Output of a DFT surrogate (not calculations)

At the ML-r²SCAN+rVV10 level, P2/c MgWO4(010) on P63/mmc MoTe2(0001), fit 2 (remark: this method failed a lab check) shows a work of separation of 0.35 J/m².
At the ML-r²SCAN+rVV10 level, P63/mmc AuSn(10-11) on Pm-3m MgPd(110) (remark: this method failed a lab check) shows a work of separation of 2.04 J/m².
According to ML-r²SCAN+rVV10, cubic ZnGa2O4 (100) covered by trigonal Li2ZrF6 (10-10) (remark: this method failed a lab check) has a work of separation of 1.08 J/m².
According to ML-r²SCAN+rVV10, hexagonal GaS (0001) covered by orthorhombic Y3Ge4 (001) (remark: this method failed a lab check) has a work of separation of 0.61 J/m².
At the ML-r²SCAN+rVV10 level, tetragonal SnO2 (100) covered by orthorhombic SiS2 (110), lattice match 2 (remark: this method failed a lab check) shows a work of separation of 0.18 J/m².
According to ML-r²SCAN+rVV10, P-6m2 MoP(10-10) on I41/a CaZnF4(001) (remark: this method failed a lab check) has a work of separation of 0.37 J/m².
At the ML-r²SCAN+rVV10 level, X1-La2SiO5 (010) covered by orthorhombic Sc2Se3 (001) (remark: this method failed a lab check) shows a work of separation of 1.01 J/m².
According to ML-r²SCAN+rVV10, cubic TiN (100) covered by orthorhombic InGaN2 (010) [wurtzite (10-10)] (remark: this method failed a lab check) has a work of separation of 1.67 J/m².